Estimated by a model fitted to DFT

| Formula | Theory | Remark | Result |
|---|---|---|---|
| hexagonal Be(0001) on top of cubic BaZrO₃(110) | ML-estimated r2SCAN+rVV10 | this method failed a lab check: work of separation | separation work 1.61 J m-2 |
| tetragonal TiAl(001) on top of chalcopyrite CaGeN₂(001) | ML-estimated r2SCAN+rVV10 | this method failed a lab check: work of separation | separation work 4.44 J m-2 |
| R-3m Ti8C5(01-12) on Im-3m Fe(110) | ML-estimated r2SCAN+rVV10 | - | separation work 3.75 J m-2 |
| C2/m Ni3Sn4(100) on P-421c Pd4Se(001) | ML-estimated r2SCAN+rVV10 | - | separation work 3.49 J m-2 |
| NiSi₂(111) (fluorite type)–Bi(0001) interface | ML-estimated r2SCAN+rVV10 | this method has passed no lab check, and failed one on pairs that react | ideal work of separation (W_sep) 0.64 J m-2 |
| I-4 ZnGa2Se4(100) on I41/amd TiO2(112) | ML-estimated r2SCAN+rVV10 | - | separation work 0.48 J m-2 |
| R-3m KLaTe2(10-14) on P41212 SiO2(100) | ML-estimated r2SCAN+rVV10 | - | separation work 1.55 J m-2 |
| Chevrel-phase Mo₃Te₄(10-11) on top of MgCu2-type ZrW₂(110) | ML-estimated r2SCAN+rVV10 | - | separation work 2.52 J m-2 |
| K(110) on BaSO4(100) (baryte structure) | ML-estimated r2SCAN+rVV10 | this method failed a lab check: a work of adhesion's change between two substrates | ideal work of separation (W_sep) 0.79 J m-2 |
| orthorhombic WP₂(111) on top of TiSi₂(021) [Cmcm] | ML-estimated r2SCAN+rVV10 | - | separation work 2.46 J m-2 |
| cubic V₃Sb(110) on top of orthorhombic LaInO₃(100) | ML-estimated r2SCAN+rVV10 | this method failed a lab check: work of separation | separation work 3.31 J m-2 |
| hexagonal LiO(10-10) on top of orthorhombic GeAsSe(001) | ML-estimated r2SCAN+rVV10 | - | separation work 0.23 J m-2 |
| P63/mmc Nb4AlC3(0001) on P63mc ZnO(10-10) | ML-estimated r2SCAN+rVV10 | this method failed a lab check: work of separation | separation work 3.01 J m-2 |
| cubic Ir(110) on top of rhombohedral Pt₃Te₄(0001) | ML-estimated r2SCAN+rVV10 | - | separation work 2.38 J m-2 |
| β-Co(100) on top of tetragonal Pd₄Se(001) | ML-estimated r2SCAN+rVV10 | - | separation work 3.37 J m-2 |
| monoclinic CoGe(100) on top of quartz-type AlAsO₄(01-12) | ML-estimated r2SCAN+rVV10 | this method failed a lab check: work of separation | separation work 1.34 J m-2 |
| orthorhombic YCuS₂(100) on top of enargite-type Cu₃PSe₄(010) | ML-estimated r2SCAN+rVV10 | - | separation work 0.74 J m-2 |
| P-3m1 MgCl2(0001) on P42/ncm AuI(001) | ML-estimated r2SCAN+rVV10 | - | separation work 0.17 J m-2 |
| orthorhombic Rb₂PtS₂(001) on top of orthorhombic Ca₂Si(001) | ML-estimated r2SCAN+rVV10 | - | separation work 0.5 J m-2 |
| orthorhombic Ag₃AsS₄(010) on top of chalcopyrite-type CuPN₂(110) | ML-estimated r2SCAN+rVV10 | - | separation work 0.86 J m-2 |
| Na₂O(111) (antifluorite type)–NiAl(110) interface | ML-estimated r2SCAN+rVV10 | this method failed a lab check: a work of adhesion's change between two substrates | ideal work of separation (W_sep) 0.6 J m-2 |
| Pm-3m HoTl(110) on P2/c InNbO4(110) | ML-estimated r2SCAN+rVV10 | this method failed a lab check: work of separation | separation work 2.69 J m-2 |
| 413 MAX phase AlTi₄N₃(0001) on top of cubic Nb₃Pt(100) | ML-estimated r2SCAN+rVV10 | - | separation work 5.01 J m-2 |
| Ni(001) on Ta2O5(111) (B-type pentoxide structure) | ML-estimated r2SCAN+rVV10 | this method failed a lab check: a work of adhesion's change between two substrates | ideal work of separation (W_sep) 1.66 J m-2 |
| tetragonal FePt(001) on top of high-temperature BaSiO₃(001) | ML-estimated r2SCAN+rVV10 | this method failed a lab check: work of separation | separation work 0.82 J m-2 |
| tetragonal TiAl₃(101) on top of cubic ThN(100) | ML-estimated r2SCAN+rVV10 | - | separation work 2.33 J m-2 |
| cubic Laves phase LuIr₂(111) on top of hexagonal ScB₂(10-11) | ML-estimated r2SCAN+rVV10 | - | separation work 4.27 J m-2 |
| P4/nmm BaHI(001) on R-3c TeO3(10-11) | ML-estimated r2SCAN+rVV10 | - | separation work 0.66 J m-2 |
| B2 PrHg(111) on top of B1 NdSb(100) | ML-estimated r2SCAN+rVV10 | - | separation work 1.44 J m-2 |
| orthorhombic YFeO₃(100) on top of cubic InAs(110) | ML-estimated r2SCAN+rVV10 | - | separation work 0.82 J m-2 |
| ζ-Fe2N-type V₂C(010) on top of orthorhombic NiSi(001) | ML-estimated r2SCAN+rVV10 | - | separation work 4.34 J m-2 |
| anti-ThCr2Si2-type Gd₂BiO₂(101) on top of cubic TmAu(110) | ML-estimated r2SCAN+rVV10 | - | separation work 1.72 J m-2 |